Rough figures, taken from calculations and perturbed at random

[approximate HSE06] monoclinic HfO2, nearest-neighbor pair of tungsten replacing a hafnium atom and sulfur substituting for oxygen (remark: S_O–W_Hf(+8) may not be converged; the host may rearrange around S_O–W_Hf(+8); the host may rearrange around S_O(+6); S_O(+6) may not be converged; a level of S_O–W_Hf may be missing): charge-conserving binding energy for S_O(+6) + W_Hf(+2) → S_O–W_Hf(+8) = -1.99 eV